Estimates, from a fitted model

The accepted ML-estimated electron effective mass of MgCr2Se4 is 0.64 m₀.